Estimates, from a fitted model

compound | ML-estimated fundamental band gap [eV]
LaBi2Se4Br 0.89
In1.3Zn0.7O3 2.98
MgHgGeS4 2.78
Mo0.9W0.1S2 1.94
Zn5I 2.02
BaMoO6Se0.4S0.6 3.24
LiTaZnO4 4.31
Be3Sb8P4Se9S16 1.79
YV0.97Bi0.03O3 1.62
Fe0.04Zn0.96Te 2.17
ZrSTe5 0.27
Ce(InSe2)3 1.06
cubic Cu0.72Ni0.28O (Fm-3m, #225) 1.59
MnIn2SnS5 1.38
Ba3Bi1.84P0.16TeO9 2.40
Na2ZnS2 3.56
Cu0.9Tl0.1CSN 3.28
La3InCuTe7 0.99
In1.6Sc2.4TeSe4O4 1.61
Ce4Ag2RuO9 1.82
Cs0.15Rb2.85Sb2Au3 1.37
Te0.07PbSe0.93 0.19
Sr0.9Mg0.1YCuS3 2.53
Rb2KBiCl6 3.28